Estimates, from a fitted model

ML-estimated refractive index:
CaLi₂O₈PbV₂: 2.0
AgFeGe₂O₆: 2.0
TlH: 1.9
AlC₃NaO₈: 1.5
tetragonal Cl₃H₄NZn [P4/mmm]: 1.6
HfPdF6: 1.5
Hf2H8TeCl6: 1.9
AgCoF₄: 1.7